| Compound | Symmetry | Functional | Result |
|---|---|---|---|
| KRbSrOsO6 | P21/c | ML-r2SCAN shifted to the HSE06 gap | refractive index at 589 nm 2.5 |
| P-4m2 CdZnTe2(100) [zincblende (110)] on Fd-3m ZnAl2S4(100) | - | ML-r2SCAN+rVV10 with HSE06 band edges | conduction offset (film less substrate) 0.0 eV |
| ZnPb2Hf2O7 | R32, no. 155 | ML-r2SCAN | estimated least direct gap with spin-orbit coupling 3.2 eV |
| LaBi3Mn8O20 | Pm, no. 6 | ML-r2SCAN+U shifted to the HSE06 gap | estimated onset above band gap 0.17 eV |